- ordered Sc2Se0.75S2.25 in No. 74: ML-r2SCAN electron band mass 0.56 m_0
- C12H14N2O6S in No. 15: ML-r2SCAN electron band mass 6.7 m_0
- ordered K0.5Na0.5SH in No. 12: ML-r²SCAN+rVV10 electron band mass 0.42 m_0
- Cs2Sb3POs2O16 in No. 2: ML-r2SCAN electron band mass 3.8 m_0
- ZnInF5·7H2O in No. 2: ML-r²SCAN+rVV10 electron band mass 0.54 m_0
- MgPbBr4 in No. 12: ML-r²SCAN+rVV10 electron band mass 0.57 m_0
- RaPdCl6 in No. 166: ML-r²SCAN+rVV10 electron band mass 0.75 m_0
- YbNiF5 in C2/c: ML-r²SCAN+U electron band mass 42 m_0
- Ag2CoBr4 in No. 121: ML-r²SCAN+U+rVV10 electron band mass 1.20 m_0
- TbWO4Br in No. 164: ML-r2SCAN electron band mass 1.35 m_0
- C17H9Cl2NO3Pd in P-1: ML-r²SCAN+rVV10 electron band mass 6.2 m_0
- PbMnOsO6 in No. 149: ML-r2SCAN electron band mass 1.48 m_0